| crystal | space group | method | remark | top zone-centre optical mode [cm-1] |
|---|---|---|---|---|
| orthorhombic Ga2Ca3P4 | Pnnm | ML-r2SCAN | without LO-TO splitting | 358 |
| monoclinic Mo3O6H2 | P21/c | ML-r2SCAN | without LO-TO splitting | 2732 |
| Zn2O(CN2) | P3m1 | ML-r2SCAN | without LO-TO splitting | 2198 |
| monoclinic Au3SnGa4MnZr4 | C2 | ML-r2SCAN | without LO-TO splitting | 226 |
| Hf2NbBiMoO11 | C2 | ML-r2SCAN | without LO-TO splitting | 915 |
| BaPdWO6 | P312 | ML-r2SCAN | without LO-TO splitting | 754 |
| triclinic Ti3Y4O12 | P-1 | ML-r2SCAN | without LO-TO splitting | 770 |
| triclinic SnNiScLi | P1 | ML-r2SCAN | without LO-TO splitting | 370 |
| rhombohedral MoSr3O6 | R3 | ML-r²SCAN+U | without LO-TO splitting | 747 |
| KV2N3 | Cmcm | ML-r2SCAN | without LO-TO splitting | 942 |
| hexagonal W3Be2O8 | P63mc | ML-r2SCAN | without LO-TO splitting | 959 |
| double perovskite Y2MnNiO6 | - | ML-r²SCAN+U | without LO-TO splitting | 644 |
| orthorhombic HfCa2Se3S | Immm | ML-r²SCAN+rVV10 | without LO-TO splitting | 322 |
| tetragonal SbTa7O9 | P4/mmm | ML-r2SCAN | without LO-TO splitting | 673 |
| orthorhombic silver ditungstate | Ima2 | ML-r2SCAN | without LO-TO splitting | 960 |
| monoclinic MnBaCsS4 | P21/m | ML-r²SCAN+rVV10 | without LO-TO splitting | 469 |